These calculated values have been blurred a little, so none is exact.

The approximate r2SCAN result for the Q (diffusion) of V(Ru)-mediated Re(Ru) diffusion in Ru (P63/mmc, hcp) is 5.13 eV.
Our approximate r2SCAN+rVV10 with HSE06 band edges estimate of the valence band step from the substrate to the film for rhombohedral thallium antimony telluride (10-14) with an orthorhombic Ca3SiO(100) overlayer is about 0.98 eV.
At the approximate r2SCAN+rVV10 with HSE06 band edges level, the valence band step from the substrate to the film for P21/c La2Si2O7(001) on P-3m1 CaZn2P2(0001) is about -3.56 eV.
The approximate r2SCAN with HSE06 band edges value of the n-type Schottky barrier height for a film of platinum dialuminide on aluminum nitride (0001) (remark: this method failed its lab check) is about 3.24 eV.
Estimated valence band step from the substrate to the film for orthorhombic silver metasilicate (010) with a rhombohedral alumina(01-12) overlayer (approximate r2SCAN+rVV10 with HSE06 band edges): about -1.25 eV.
The energy to transfer the dopant from the GaAs interior to the interface for Sc in place of Al or Ga at the interface of AlAs on GaAs(001) (0.78×10¹⁴ per cm²), according to approximate r2SCAN, is about -0.1 eV.
Applied to P in place of Ge or Si at the interface of Ge on Si0.25Ge0.75(001) (0.79×10¹⁴ per cm²) (remark: the alloy is an ordered stand-in), approximate r2SCAN gives the energy of segregation from the germanium interior to the interface as -0.01 eV.
Based on approximate r2SCAN+rVV10 with HSE06 band edges, the valence band step from the top layer to the bottom layer for PtSTe on ZrSeS (remark: unreliable, as it has next to no gap; this method failed a lab check: barrier for holes) is estimated at -0.89 eV.
The approximate r2SCAN data give the E_b (positive if bound) for F(O)¹⁺ + V(In)¹⁺ -> (F(O)–V(In))²⁺ for a defect pair of an In vacancy and a F atom occupying an O lattice site in bixbyite In2O3 (remark: the host may rearrange around F_O–v_In(+2); the host may rearrange around v_In(+1)) as about 0.48 eV.
For hexagonal SrIn2P2(0001) with a tetragonal Sr4As2O(001) overlayer, approximate r2SCAN+rVV10 with HSE06 band edges gives the valence band step from the substrate to the film as about -1.79 eV.
Method: approximate r2SCAN (Ansatz, on a learned potential's structure, mesh ang: 32); property: segregation energy per defect; structure: a Σ5(210) GB in Ir with Cl substituted at the compressed site; value: about -0.9 eV.
Using approximate r2SCAN with HSE06 band edges, we find that the n-type Schottky barrier height for a film of scandium monosilicide on Ga2AsSb(110) (remark: this method failed a lab check: a barrier's change between two contacts on one III–V crystal; this method failed a lab check: a barrier's change between two nitrides or other such compounds on Si or Ge) is 0.02 eV.
With the approximate r2SCAN functional, the ε(2-/1-) − E_v for a defect pair of a Sr atom occupying a Zr lattice site and a C atom occupying an O lattice site in monoclinic ZrO2 (P21/c) works out to about 3.2 eV.
Going by approximate HSE06, the barrier to long-range migration in three dimensions for V(O)-mediated F(O) diffusion in ZrSiO4 (I41/amd, zircon-type, q = +1) (remark: At the highest saddle the closed shell isn't the lowest electronic state) should be about 4.57 eV.
Note that the approximate r2SCAN+rVV10 with HSE06 band edges valence band step from the substrate to the film for orthorhombic aluminum titanate (010) with a t-ZrO2(101) overlayer is about -0.31 eV.
Our approximate HSE06 estimate of the metastable E_c − ε(2+/3+) for C on O's site next to F on O's site in HfO2 (Pca21) is about 3.29 eV.
Turning to migration of the He interstitial in HfO2 (Pca21, polar orthorhombic, q = 0), the approximate r2SCAN upper-bound estimate of the (0 1 0) in-plane migration energy barrier amounts to 1.4 eV.
The energy to transfer the dopant from the In0.5Ga0.5P interior to the interface that approximate r2SCAN assigns to the copper interstitial at the interface between In0.5Al0.5P and the In0.5Ga0.5P(001) substrate (0.78×10¹⁴ per cm²) is -0.14 eV.
